Pd4CoSi5 (P4/mmm) by ML-DFT (r2SCAN) => rigidity modulus 53 GPa
Fe2WC2 (P-3m1) by ML-DFT (r2SCAN) => rigidity modulus 119 GPa
Ba5SeS4 (C2/m) by ML-r²SCAN+rVV10 => rigidity modulus 26.3 GPa
LaRbGe2Te2O12 (P312) by ML-r²SCAN+rVV10 => rigidity modulus 43.9 GPa
Al3Cu4MgBa2 (P-4m2) by ML-DFT (r2SCAN) => rigidity modulus 16.0 GPa
Ga6In (P4/nbm) by ML-DFT (r2SCAN) => rigidity modulus 16.8 GPa
Ca4NF5 (Immm) by ML-DFT (r2SCAN) => rigidity modulus 42.1 GPa
Cu16Sc6Zr3Mg2YSi16 (Amm2) by ML-DFT (r2SCAN) => rigidity modulus 79 GPa